At the ML-HSE06 level, cubic TiFeRuSi [F-43m, no. 216] shows an estimated band gap of 1.25 eV.
According to ML-HSE06, TiFeCo2Bi2O10 [R3m] has an estimated band gap of 0.45 eV.
According to ML-HSE06, monoclinic Ga2AlAsTe3 [Cc, no. 9] has an estimated band gap of 1.17 eV.
According to ML-HSE06, orthorhombic RaMn2O3 [Immm, no. 71] has an estimated band gap of 2.61 eV.
At the ML-HSE06 level, monoclinic SrCdInCl5 [C2/c, no. 15] shows an estimated band gap of 4.27 eV.
According to ML-HSE06, orthorhombic K2Mn3F8 [Cmmm, no. 65] has an estimated band gap of 4.80 eV.
According to ML-HSE06, tetragonal TiNbPt14 [P4/mmm, no. 123] has an estimated band gap of 0.00 eV.
According to ML-HSEsol, monoclinic K2Bi2Lu2O3NI5 [C2/m, no. 12] has an estimated band gap of 2.80 eV.
According to ML-HSE06, Cs2Rb3F5 [C2/m] has an estimated band gap of 7.34 eV.
At the ML-HSE06 level, orthorhombic Na24Zr8S5O35 [Fmm2, no. 42] shows an estimated band gap of 3.20 eV.
At the ML-HSE06 level, orthorhombic AgMgRhO4 [Imma, no. 74] shows an estimated band gap of 0.22 eV.
According to ML-HSE06, monoclinic Mg3SnO5 [C2/m, no. 12] has an estimated band gap of 4.50 eV.
According to ML-HSE06, Zn2InO4 [Fd-3m] has an estimated band gap of 0.00 eV.
According to ML-HSE06, hexagonal Zr2BiF [P63/mmc, no. 194] has an estimated band gap of 0.00 eV.
At the ML-HSE06 level, triclinic SrOsAuF7 [P-1, no. 2] shows an estimated band gap of 1.97 eV.
At the ML-HSE06 level, SrSiO2(OH)2 [P212121] shows an estimated band gap of 6.82 eV.
According to ML-HSE06, Tl2GeO3 [P-1] has an estimated band gap of 2.60 eV.
At the ML-HSEsol level, monoclinic ScGa31Sb16P16 [C2, no. 5] shows an estimated band gap of 1.37 eV.
At the ML-HSE06 level, tetragonal Rb3PaMoSe12 [I-42m, no. 121] shows an estimated band gap of 1.69 eV.
At the ML-HSE06 level, orthorhombic Y3AlSe2 [Fddd, no. 70] shows an estimated band gap of 0.00 eV.
At the ML-HSE06 level, AlIrF6 [R-3] shows an estimated band gap of 4.55 eV.
At the ML-HSE06 level, LiCrHfS4 [Imma] shows an estimated band gap of 2.10 eV.
At the ML-HSE06 level, hexagonal K6CoSe4 [P63mc, no. 186] shows an estimated band gap of 2.79 eV.
At the ML-HSE06 level, monoclinic Cs3AsTeSeS2 [P21/c, no. 14] shows an estimated band gap of 2.66 eV.